Machine-learning estimates (not first-principles results).

CuIrAu11 [C2/m] by ML-DFT-r2SCAN → formation energy from the elements 0.1 eV per atom
monoclinic K2Li3AlO4 [P2_1/c] by ML-DFT-r2SCAN → formation energy from the elements -2.3 eV per atom
rhombohedral KRa2CrO4(AsO4) [R3m] by ML-DFT-HSE06 → formation energy from the elements -2.2 eV per atom
tetragonal DyN4B4 [P4_2/nmc] by ML-DFT-r2SCAN → formation energy from the elements -1.1 eV per atom
Li2MnSnO4 [R-3] by ML-r2SCAN+U → formation energy from the elements -2.1 eV per atom
tetragonal Ba4GeO [I4mm] by ML-DFT-r2SCAN → formation energy from the elements -1.2 eV per atom
rhombohedral RbPdF3 [R3c] by ML-r2SCAN+rVV10 → formation energy from the elements -2.2 eV per atom
monoclinic SrCu(SeO4)2 [P2] by ML-r2SCAN+rVV10 → formation energy from the elements -1.3 eV per atom
trigonal ScNb3V3SiNi7 [P3m1] by ML-DFT-r2SCAN → formation energy from the elements -0.3 eV per atom
monoclinic Mg16Al7GaAg8Se32 [C2] by ML-r2SCAN+rVV10 → formation energy from the elements -1.1 eV per atom
tetragonal ZnIn14Sn [P4/mmm] by ML-DFT-r2SCAN → formation energy from the elements 0.0 eV per atom
orthorhombic V4PoSe3 [Pmm2] by ML-r2SCAN+rVV10 → formation energy from the elements -0.8 eV per atom
cubic BaMo2O4 [Fd-3m] by ML-r2SCAN+U → formation energy from the elements -2.2 eV per atom
hexagonal Y2Mg3ScNi12 [P-6m2] by ML-DFT-r2SCAN → formation energy from the elements -0.3 eV per atom
trigonal Sr2CaBiO6 [P3m1] by ML-DFT-r2SCAN → formation energy from the elements -2.2 eV per atom
tetragonal Ba4NiZn3 [P4/mmm] by ML-DFT-r2SCAN → formation energy from the elements -0.1 eV per atom